Estimated by a model fitted to DFT

crystal, functional, remark, work of separation [J/m^2]
Pm-3m NiAl(111)/F-43m CuBr(111)A interface, estimated r2SCAN+rVV10, this method failed a lab check: work of separation, 2.04
P4/mmm NbRu(111)/Pm-3m YZn(110) interface, estimated r2SCAN+rVV10, -, 3.62
P6/mmm MgB2(0001) on P-3c1 Mg4Nb2O9(0001), estimated r2SCAN+rVV10, this method failed a lab check: work of separation, 0.68
Fm-3m LaSb(100)/Pnma LaBO3(101) interface, estimated r2SCAN+rVV10, this method failed a lab check: work of separation, 0.63